Estimated by a model fitted to DFT

Crystal & Space group & System & Method & Binding energy E$_{b}$ (positive means attraction) for Fermi level at the conduction band minimum [eV] \\
\hline
alpha-quartz SiO2 & P3221 & N on O's site next to Nb on Si's site & estimated HSE06 hybrid DFT & -0.7 \\